These calculated values have been blurred a little, so none is exact

approximate hybrid DFT (HSE06) run on HfO2 (space group Pca21), Mg on Hf's site next to N on O's site finished: pair binding energy (Mg_Hf⁻¹ + N_O⁺³ -> (Mg_Hf–N_O)⁺², positive = bound) = 3.72 eV